1. Au10Pt9Bi2ZnMn6 (Pmm2): ML-r2SCAN C11 211 GPa
2. W3Ru4InSc2Hf6 (P21/m): ML-r2SCAN (remark: probably metallic, and in good metals electrons carry most of the heat) minimum lattice thermal conductivity 0.744 W/m-K